Machine-learning estimates for real and hypothetical materials (not simulated directly):

Compound & Space group & Theory & Remark & R2SCAN gap with the coupling [eV] \\
\hline
FeCaBaSbO$_{6}$ & P-1 & ML-r2SCAN with spin–orbit coupling & - & 2.0 \\
Rb2AgSb & Cmcm & ML-r2SCAN with spin–orbit coupling & - & 1.5 \\
Ba3BiP & Pnma & ML-r2SCAN with spin–orbit coupling & - & 0.9 \\
FeLiBr$_{4}$ & Pnna & ML-r2SCAN with spin–orbit coupling & - & 1.8 \\
Si32H32N2O2 & P-1 & ML-r2SCAN with spin–orbit coupling & - & 1.8 \\
β-beryllium hydroxide & - & ML-r2SCAN with spin–orbit coupling & - & 6.4 \\
AlLa$_{3}$Se$_{6}$ & Cmc2$_{1}$ & ML-r2SCAN with spin–orbit coupling & - & 2.2 \\
Ho3Al5O12 & Pc & ML-r2SCAN with spin–orbit coupling & 4f levels left out & 5.5 \\
HgCu$_{5}$MgO$_{5}$ & Immm & ML-r2SCAN with spin–orbit coupling & - & 0.4 \\
AlRe$_{3}$O$_{12}$ (aluminum perrhenate) & R3 & ML-r2SCAN with spin–orbit coupling & - & 4.1 \\
TaAlZn$_{2}$O$_{6}$ & P2$_{1}$/c & ML-r2SCAN with spin–orbit coupling & - & 4.0 \\
SF$_{4}$ (sulfur tetrafluoride) & Ama2 & ML-r2SCAN with spin–orbit coupling & - & 5.6 \\
GaNaIBr$_{3}$ & P1 & ML-r2SCAN with spin–orbit coupling & - & 3.6 \\
C14H12CdN6O2S2 & P21/c & ML-r2SCAN with spin–orbit coupling & - & 2.9 \\
C$_{8}$H$_{12}$AtNO$_{3}$ & P1 & ML-r2SCAN with spin–orbit coupling & - & 3.1 \\
W3Te4Se2 & C2/c & ML-r2SCAN with spin–orbit coupling & - & 0.4 \\
CdZnS2 & Pna21 & ML-r2SCAN with spin–orbit coupling & - & 2.0 \\
Si$_{10}$H$_{18}$S$_{3}$Br$_{2}$N$_{6}$O$_{9}$ & P-1 & ML-r2SCAN with spin–orbit coupling & - & 4.5 \\
Li$_{31}$H$_{16}$BF$_{13}$O$_{2}$ & P1 & ML-r2SCAN with spin–orbit coupling & - & 1.6 \\
Ni$_{3}$GaIn$_{2}$N$_{3}$O$_{3}$ & C2/c & ML-r2SCAN with spin–orbit coupling & - & 0.3 \\
SrLaO$_{3}$H & P2$_{1}$/c & ML-r2SCAN with spin–orbit coupling & - & 4.3 \\
Ba3Bi10B10Pb2O35 & P21 & ML-r2SCAN with spin–orbit coupling & - & 2.8 \\
K3Dy2Lu3Mg4S4O9 & P-1 & ML-r2SCAN with spin–orbit coupling & 4f levels left out & 3.6 \\
Ag$_{5}$ScSe$_{4}$ & P1 & ML-r2SCAN with spin–orbit coupling & - & 0.6 \\